Q: What does ML-HSE06 give for rhombohedral LiLaTc$_{2}$Te$_{6}$ [#146]?
A: The formation energy is -0.69 eV per atom.

Q: What does ML-r2SCAN give for triclinic Sr$_{3}$Hf$_{12}$Mg$_{2}$Cd$_{4}$Pd$_{9}$O$_{42}$ [#2]?
A: The electron band mass is 3.4 m_0.

Q: What does ML-HSE06 with spin-orbit coupling where it matters, over all directions give for orthorhombic In$_{3}$TaO$_{7}$ [#63]?
A: The electron band mass is 0.29 m_0.

Task: estimate the ML-r²SCAN+rVV10 result for monoclinic Cd$_{2}$BiP$_{2}$I [#15].
Answer: formation energy -0.25 eV per atom

Task: estimate the ML-PBEsol result for FeAg3Ga4 [Im-3m].
Answer: ρ(300 K) 18.4 μΩ·cm

Task: estimate the ML-r²SCAN+rVV10 result for Co3MnS4 [P-43m] (at 300 K).
Answer: isotopically pure lattice thermal conductivity 11.5 W m-1 K-1

Q: What does ML-HSE06 give for triclinic GeAlO(PO$_{4}$) [#2]?
A: The high-frequency dielectric constant is 2.96.

Q: What does ML-r²SCAN+rVV10 give for 1L-α-In$_{2}$Se$_{3}$ (octahedral In down) supported on Re(0001)?
A: The energy per unit area to separate the interface into unrelaxed slabs is 2.92 J/m2.

Task: estimate the ML-r2SCAN result for Mn2RhAuN [P4/mmm].
Answer: formation energy -0.39 eV per atom

Q: What does ML-r²SCAN+rVV10 give for R-3m PdCoO2(0001) on P63/mmc WS2(0001) (remark: this method failed a lab check)?
A: The work of separation per unit area is 2.03 J/m2.

Task: estimate the ML-r²SCAN with HSE06's shift result for amorphous Se77Ba23 oxynitride with 25% N (remark: a learned potential made the glass; this method failed a lab check).
Answer: estimated Tauc gap 3.70 eV

Q: What does ML-r2SCAN give for Sc3B4 [Immm]?
A: The modulus of rigidity is 129 GPa.

Q: What does ML-r2SCAN give for tetragonal SrRu$_{4}$Sn$_{6}$ [#121]?
A: The formation energy is -0.25 eV per atom.

Task: estimate the ML-r2SCAN result for a (311) slab of cubic PdCd$_{2}$Ca [#225].
Answer: vacuum work function 3.17 eV

Q: What does ML-r²SCAN+U, with HSE06's ε∞ give for cubic CdNi$_{3}$O$_{4}$ [#221]?
A: The low-frequency dielectric constant is 14.1.

Task: estimate the ML-r²SCAN with HSE06 band edges result for a Pt$_{3}$Sn/Si(111) Schottky junction, with Sc segregation (remark: this method failed a lab check).
Answer: electron barrier height 0.58 eV